Surrogate-model predictions

According to ML-HSE06, the nearest-neighbour pair of the Sr-on-Ge substitution and one S atom in place of a host O atom in alpha-quartz GeO2 has a binding energy (positive if they attract) (S_O(0) + Sr_Ge(-1) → S_O–Sr_Ge(-1)) of 1.65 eV.
At the ML-predicted HSE06 level, a complex of the In vacancy and Sr substituting for In at nearest-neighbour separation in bixbyite In2O3 (space group Ia-3) shows a binding energy of the complex formed via Sr_In(-1) + v_In(+1) → Sr_In–v_In(0) of 1.56 eV.